compound & space group & case & theory & remark & result \\
\hline
orthorhombic LuCuB5S10 & Ibam, no. 72 & - & ML-r²SCAN and HSE06 & - & low-frequency dielectric constant 8.8 \\
hexagonal FeB2 & P6/mmm, no. 191 & - & ML-r²SCAN & - & intraband plasma frequency 3.31 eV \\
amorphous Ge–Sb–Te (48 at.% Ge, 22 at.% Sb and 30 at.% Te) & - & - & ML-HSE06 & a learned potential made the glass & predicted gap without tail states 1.24 eV \\
Sr3Ga6Bi3Pd2Pt3 & C2/m & - & ML-r²SCAN & - & bulk modulus B_0 71 GPa \\
triclinic BaAg2SiTe3Se & P1, no. 1 & - & ML-r²SCAN+rVV10 & - & predicted energy gap 0.44 eV \\
amorphous hafnium zirconium silicon oxide (Zr/(Hf+Zr+Si) = 0.28, Si/(Hf+Zr+Si) = 0.28) & - & - & ML-r²SCAN & a learned potential made the glass & static dielectric constant ε_0 14.5 \\
tetragonal BeGeN2 & I-42d, no. 122 & - & ML-r²SCAN & - & ion-clamped dielectric constant (r²SCAN) 4.99 \\
rhombohedral Bi2Te2Se & R-3m, no. 166 & Li interstitial defect (Li_i) & an ML model of the study of a defect (r²SCAN+rVV10, against HSE06's band edges) & further charges may be stable & formation energy of the defect with the Fermi level at mid-gap, under growth conditions that favour it 0.20 eV \\
cubic ordered AlSb0.25As0.75 & P-43m, no. 215 & As hopping between interstitial positions, path: the easiest & ML-HSE06 on a learned potential's paths & - & migration barrier E_m 0.91 eV \\
monoclinic NH4BiO2 & P21/c, no. 14 & - & ML-r²SCAN+rVV10 & without LO-TO splitting & top zone-centre optical mode 3646 cm^-1 \\
ruthenium aluminide (110) on potassium tantalate (110) (cubic perovskite structure) & - & - & ML-r²SCAN+rVV10 & this method failed a lab check & work of separation W_sep 1.20 J/m2 \\
monoclinic YScCr2O6 & P21, no. 4 & - & ML-G0W0 with spin-orbit coupling & - & predicted energy gap 3.99 eV \\
rhombohedral Bi2IrO6 & R-3, no. 148 & - & ML-r²SCAN & - & predicted energy gap 0.13 eV \\
Pbam Bi2Al4O9(010) on F-43m BeTe(110) & - & - & ML-r²SCAN+rVV10 with HSE06 band edges & - & valence band offset E_v(film) − E_v(substrate) -2.67 eV \\
monoclinic Zr2IrSi2 & C2/m, no. 12 & neutral Si-site vacancy (V_Si), Si-rich limit & ML-r²SCAN & - & ΔE_f 3.23 eV \\
SrBi2O4(100)/calcium titanate (001) interface & - & - & ML-r²SCAN+rVV10 with HSE06 band edges & - & valence band offset E_v(film) − E_v(substrate) 1.14 eV \\
amorphous As–B–Se (8 at.% As, 18 at.% B and 74 at.% Se) & - & - & ML-r²SCAN+rVV10 & a learned potential made the glass & density 3.92 g/cm³ \\
trigonal LiRu4RhPd2 & P-3m1, no. 164 & - & ML-r²SCAN & - & formation energy 0.01 eV per atom \\
trigonal MgIn2C2 & P-3m1, no. 164 & - & ML-r²SCAN & without LO-TO splitting & top zone-centre optical mode 606 cm^-1 \\
cubic LaNb4Ag & F-43m, no. 216 & (110) slab & ML-r²SCAN & - & workfunction 3.42 eV \\
single-layer bismuth telluride/gold(111) & - & - & ML-r²SCAN+rVV10 with HSE06 band edges & this method failed a lab check & n-type Schottky barrier height -0.60 eV \\
monolayer PdSe2 on Re(10-10) & - & - & ML-r²SCAN+rVV10 with HSE06 band edges & this method failed a lab check & n-type Schottky barrier height 1.26 eV \\
tetragonal Ge3O4 & P42/mbc, no. 135 & Al substituting for O (Al_O) & ML-r²SCAN with HSE06 band edges & further charges may be stable & (0/1−) thermodynamic transition level above the valence band edge 1.60 eV \\
amorphous Ho0.7In0.3O1.5/4H-SiC interface & - & - & ML-r²SCAN with hybrid band edges & a learned potential made the glass; this method failed a lab check; 4f levels left out & conduction band offset E_c(insulator) − E_c(semiconductor) -1.00 eV \\
tetragonal ordered Ta0.5Nb0.5P2O7 & P4, no. 75 & - & ML-r²SCANh & without LO-TO splitting & top zone-centre optical mode 1312 cm^-1 \\
U2O2ICl & P4mm & - & ML-r²SCAN+rVV10 & - & formation energy -2.82 eV per atom \\
Ca16Hf4Ta3Nb9N32 & R-3m & (0001) surface & ML-RPBE & - & energy of oxygen adsorption with the revised Perdew–Burke–Ernzerhof (RPBE) functional -0.51 eV \\
monoclinic Rb6ScAl5O12 & P21, no. 4 & - & ML-HSE06 & - & electronic part of the relative permittivity (ε_el) 2.67 \\
monoclinic Mg3TaO5 & Cm, no. 8 & - & ML-r²SCAN & - & m_e* 2.13 m₀ \\
cubic Cd3BeSe4 & P-43m, no. 215 & In substituting for Cd (In_Cd) & ML-r²SCAN+rVV10 with HSE06 band edges & further charges may be stable & (1+/0) thermodynamic transition level above the valence band edge 2.08 eV \\
amorphous SiO2/HfO2 with an oxide layer of Pm, at 10.9×10¹⁴ cations/cm² & - & - & ML-r²SCAN & a learned potential made the glass; this method failed a lab check; the HfO2 is largely crystalline & ΔV_T -0.546 V \\
platinum in tungsten at 400 K & - & - & ML-r²SCAN & - & free energy change per solute atom on segregation from the bulk to grain boundaries -1.75 eV \\